β-Al1.25Ga0.75O3/β-Al1.5Ga0.5O3, strained to β-Al0.5Ga1.5O3 (010) by an ML model of a dielectric-dependent hybrid + SOC (remark: this method failed a lab check) => barrier height for electrons going from the first layer to the second layer 0.18 eV
NaSbO3/KTaO3, strained to Ba0.5Sr0.5Hf0.25Sn0.75O3 (001) by an ML model of a dielectric-dependent hybrid + SOC (remark: this method failed a lab check) => barrier height for electrons going from the first layer to the second layer 1.37 eV
PbZrO3/KNbO3, strained to BaSn0.5Ti0.5O3 (001) by an ML model of a dielectric-dependent hybrid + SOC (remark: this method failed a lab check) => barrier height for electrons going from the first layer to the second layer -1.25 eV
BaTiO3/Ba0.5Ca0.5Sn0.75Ti0.25O3, strained to LSAT (001) by an ML model of a dielectric-dependent hybrid + SOC (remark: this method failed a lab check) => barrier height for electrons going from the first layer to the second layer 1.24 eV
SrTiO3/K0.5Na0.5NbO3, strained to Sr0.5Pb0.5ZrO3 (001) by an ML model of a dielectric-dependent hybrid + SOC (remark: this method failed a lab check) => barrier height for electrons going from the first layer to the second layer -0.51 eV
KTaO3/Sr0.5Pb0.5HfO3 on CaZrO3(001) by an ML model of a dielectric-dependent hybrid + SOC (remark: this method failed a lab check) => barrier height for electrons going from the first layer to the second layer 1.11 eV
β-In0.5Ga1.5O3/β-Al1.5In0.5O3, strained to β-Ga2O3 (−201) by an ML model of a dielectric-dependent hybrid + SOC (remark: this method failed a lab check) => barrier height for electrons going from the first layer to the second layer 1.16 eV
β-Al0.25In0.25Ga1.5O3/β-Al0.5In0.5GaO3 on β-AlGaO3(001) by an ML model of a dielectric-dependent hybrid + SOC (remark: this method failed a lab check) => barrier height for electrons going from the first layer to the second layer -0.09 eV